Properties predicted by machine learning for materials that may not exist (not simulated directly)

When the Y(0001)/monolayer BiOI junction is calculated with ML-r2SCAN+rVV10, the unrelaxed work of separation W$_{sep}$ is 1.30 J m-2.
When the (100) surface of cubic ScMgZrIr (F$\bar{4}$3m, #216) is calculated with ML-r²SCAN, the work function φ is 3.16 eV.
We ran ML-r²SCAN on aluminum containing dissolved calcium at 500 kelvin and found that its GB segregation free energy is -1.11 eV.
When tetragonal CoSbO$_{4}$ (I4$_{1}$md, #109) is calculated with ML-r2SCAN+U, with HSE06's ε∞, the ε$_{s}$ is 15.9.
When tetragonal Mo$_{4}$TcAs$_{4}$ (P$\bar{4}$m2, #115) is calculated with ML-r2SCAN+rVV10, the G-modulus is 71 GPa.
When tetragonal K$_{4}$VNiAgGeS$_{8}$ (I$\bar{4}$, #82) is calculated with ML-r²SCAN, the ε$_{inf}$ is 5.17.
We ran ML-r2SCAN+rVV10 on the (001) surface of tetragonal Hf$_{15}$Ge$_{3}$Pd$_{2}$ (P4$_{2}$/n, #86) and found that its work function φ is 3.95 eV.
When a dilute Ga solute in Mg (Im-3m) is calculated with ML-r²SCAN, the solution energy relative to the elemental solute is -0.24 eV.